Output of a DFT surrogate for materials that may not exist (not simulated directly).

With ML-r2SCAN+rVV10, we obtain for ZnScInTe3 (space group Pnma) an energy separation between the two lowest conduction bands of 0.00 eV.
Calculations on RaAg2SnTe2S2 (space group C2) (at 300 K) with ML-r2SCAN+rVV10 yield a κ_ph with boundary scattering for 100 nm grains of 0.384 W/m-K.